Machine-learning estimates, not calculations

With ML-predicted r2SCAN+rVV10, we obtain for a Cr2AlC(0001) (P63/mmc)/TmTl(100) (Pm-3m) junction a work of separation (WoS) of 3.43 J m-2.

Calculations on a MgCl2(0001) (P-3m1)/PrN(100) (Fm-3m) junction with ML-predicted r2SCAN+rVV10 yield a work of separation (WoS) of 0.25 J m-2.

Calculations on a Nb3Si(110) (P42/n)/YbHg(110) (Pm-3m) junction with ML-predicted r2SCAN+rVV10 yield a work of separation (WoS) of 2.6 J m-2.

With ML-predicted r2SCAN+rVV10, we obtain for Pm-3n Mo3Si(100) on I-42d CuBSe2(110) (remark: this method failed a lab check: work of separation) a work of separation (WoS) of 2.13 J m-2.

Calculations on a VNi3(001) (I4/mmm)/TaN(11-20) (P-6m2) junction with ML-predicted r2SCAN+rVV10 yield a work of separation (WoS) of 4.41 J m-2.

With ML-predicted r2SCAN+rVV10, we obtain for a BaAg5(0001) (P6/mmm)/K2Te(111) (Fm-3m) junction (remark: this method failed a lab check: work of separation) a work of separation (WoS) of 0.56 J m-2.

Calculations on a HfMo2(100) (Fd-3m)/Pt(110) (Fm-3m) junction with ML-predicted r2SCAN+rVV10 yield a work of separation (WoS) of 6.66 J m-2.

With ML-predicted r2SCAN+rVV10, we obtain for P63/mcm Zr5Al3C(0001) on Im-3m Fe(100) a work of separation (WoS) of 3.86 J m-2.

Calculations on a Sr2Ru3O10(10-1) (C2/m)/GaP(110) (F-43m) junction with ML-predicted r2SCAN+rVV10 (remark: this method failed a lab check: work of separation) yield a work of separation (WoS) of 1.97 J m-2.

With ML-predicted r2SCAN+rVV10, we obtain for a Na3P(10-10) (P63/mmc)/Cr2O3(0001) (R-3c) junction a work of separation (WoS) of 2.22 J m-2.

With ML-predicted r2SCAN+rVV10, we obtain for a PdTe(10-10) (P63/mmc)/CuS2(110) (Pa-3) junction a work of separation (WoS) of 0.7 J m-2.

With ML-predicted r2SCAN+rVV10, we obtain for Fm-3m ScSb(100) on P6222 NbGe2(10-10) a work of separation (WoS) of 1.54 J m-2.

With ML-predicted r2SCAN+rVV10, we obtain for Rh(111) on Cu2O(111) (cuprite structure) (remark: this method failed a lab check: a work of adhesion's change between two substrates) an interfacial cleavage energy of 2.31 J m-2.

With ML-predicted r2SCAN+rVV10, we obtain for a Sn(110) (I41/amd)/Sb(01-15) (R-3m) junction a work of separation (WoS) of 0.75 J m-2.

Calculations on Ni(001) on Al-ended Ta2AlC(0001) (211 MAX structure) with ML-predicted r2SCAN+rVV10 (remark: this method has passed no lab check, and failed one on pairs that react) yield an interfacial cleavage energy of 4.63 J m-2.

With ML-predicted r2SCAN+rVV10, we obtain for Pm-3m TiIr3(100) on I-4 Cu2ZnSnS4(100) (remark: this method failed a lab check: work of separation) a work of separation (WoS) of 3.18 J m-2.